Estimates for ideal, clean interfaces

Fm-3m Pb(111) on I-42d CuAlTe2(103)
functional: ML-r²SCAN+rVV10
remark: this method failed a lab check: work of separation
work of separation: 0.7 J/m2

In (101) on Ta-terminated Ta2AlC (0001)
functional: ML-r²SCAN+rVV10
remark: this method has passed no lab check, and failed one on pairs that react
work of separation: 3.1 J/m2

BaS3 (101) (P-42_1m) on top of Th3N4 (0001) (R-3m)
functional: ML-r²SCAN+rVV10
work of separation: 0.8 J/m2

Ag2O3 (010) (Fdd2) on top of Cs2PtC2 (10-10) (P-3m1)
functional: ML-r²SCAN+rVV10
work of separation: 1.2 J/m2

ZrN (100) (Fm-3m) on top of HfO2 (001) (P4_2/nmc)
functional: ML-r²SCAN+rVV10
remark: this method failed a lab check: work of separation
work of separation: 2 J/m2

K (110) (Im-3m) on top of ZnGeN2 (010) (Pna2_1)
functional: ML-r²SCAN+rVV10
remark: this method failed a lab check: work of separation
work of separation: 1 J/m2

P4/mmm CoPt(001) on P-3m1 ZrSe2(0001)
functional: ML-r²SCAN+rVV10
remark: this method failed a lab check: work of separation
work of separation: 1.4 J/m2

Ta4AlC3 (0001) (P6_3/mmc) on top of TiSe2 (0001) (P-3m1)
functional: ML-r²SCAN+rVV10
work of separation: 2.1 J/m2

Ag(001) on LiTaO3(11−20) (lithium niobate structure)
functional: ML-r²SCAN+rVV10
remark: this method failed a lab check: a work of adhesion's change between two substrates
work of separation: 0.8 J/m2

TbAs (100) (Fm-3m) on top of ScRh3 (100) (Pm-3m)
functional: ML-r²SCAN+rVV10
work of separation: 3 J/m2

YbIn (110) (Pm-3m) on top of LuS (100) (Fm-3m)
functional: ML-r²SCAN+rVV10
work of separation: 1.3 J/m2

ZrTe2 (0001) (P-3m1) on top of NiB (010) (Cmcm)
functional: ML-r²SCAN+rVV10
work of separation: 0.8 J/m2

SrHg (110) (Pm-3m) on top of YScO3 (100) (Pnma)
functional: ML-r²SCAN+rVV10
remark: this method failed a lab check: work of separation
work of separation: 1.3 J/m2

MoO2 (100) (P4_2/mnm) on top of LaMg (100) (Pm-3m)
functional: ML-r²SCAN+rVV10
work of separation: 3 J/m2

ErMg (110) (Pm-3m) on top of NaScO2 (10-11) (R-3m)
functional: ML-r²SCAN+rVV10
remark: this method failed a lab check: work of separation
work of separation: 1.3 J/m2

Pm-3m YZn(111) on P3121 GaAsO4(0001)
functional: ML-r²SCAN+rVV10
remark: this method failed a lab check: work of separation
work of separation: 3.8 J/m2

NdGa2 (0001) (P6/mmm) on top of TiO2 (100) (P4_2/mnm)
functional: ML-r²SCAN+rVV10
remark: this method failed a lab check: work of separation
work of separation: 2 J/m2

Pm-3n Nb3Te(111) on Pm-3m TiRe(111)
functional: ML-r²SCAN+rVV10
work of separation: 6.2 J/m2

ZrAl3 (001) (I4/mmm) on top of Ho (10-10) (P6_3/mmc)
functional: ML-r²SCAN+rVV10
work of separation: 2.9 J/m2

Rh2P (110) (Fm-3m) on top of TlCl (110) (Pm-3m)
functional: ML-r²SCAN+rVV10
remark: this method failed a lab check: work of separation
work of separation: 1 J/m2

P-3m1 MgAl2C2(10-11) on Pnma Ca2SiO4(100)
functional: ML-r²SCAN+rVV10
work of separation: 1.5 J/m2

Cmcm FeAl6(100) on Fd-3m LuRh2(110)
functional: ML-r²SCAN+rVV10
work of separation: 4.3 J/m2

BaAg2 (011) (Imma) on top of Ni3N (10-11) (P6_322)
functional: ML-r²SCAN+rVV10
work of separation: 2.2 J/m2

NdTe (100) (Fm-3m) on top of InAs (100) (F-43m)
functional: ML-r²SCAN+rVV10
remark: this method failed a lab check: work of separation
work of separation: 1.2 J/m2